Machine-learning estimates, not calculations

Formula  Method  Remark  Separation work [J/m^2]
Ni3Sn4 (001) with a BaMoO3 (100) overlayer  surrogate r²SCAN+rVV10  -  1.7
Pnma SrSnO3(010) on P4/nmm SmSF(001)  surrogate r²SCAN+rVV10  -  1.2
LaOCl (001) with a HoTe (100) overlayer  surrogate r²SCAN+rVV10  this method failed a lab check: work of separation  0.6
SrTl (110) with a Pd3Sn (111) overlayer  surrogate r²SCAN+rVV10  -  2.1